# Predictions of a model fitted to DFT for possibly hypothetical materials (not calculations)

According to ML-r2SCAN+rVV10 with HSE06 band edges, P63/mmc Tb(10-11) on Fm-3m NaH(100) (remark: this method failed a lab check; 4f levels left out) has an n-type barrier height of 0.94 eV.

According to ML-r2SCAN+rVV10 with HSE06 band edges, tetragonal YSi₂ (001) on top of trigonal SrMg₂Sb₂ (0001) (remark: this method failed a lab check) has an n-type barrier height of 0.93 eV.